# A fitted model's guesses

Crystal	Method	Remark	Hole barrier from the first layer into the second [eV]
SrTiO₃/AgSbO₃ heterojunction on a (001) LSAT substrate	an ML model of a dielectric-dependent hybrid with spin–orbit coupling	this method failed a lab check	-0.4
BaₓPb₁₋ₓSnO₃ (x = 0.5)/BaZrO₃ heterojunction on a (001) SrHfO₃ substrate	an ML model of a dielectric-dependent hybrid with spin–orbit coupling	this method failed a lab check	0.3